Estimates, from a fitted model

It is well established that the ML-estimated Debye temperature θ_D of CrRhSi3 (Cmmm) is 441 K.

It is well established that the ML-estimated ε_∞ of In<sub>0.69</sub>Ga<sub>0.31</sub>P is 7.4.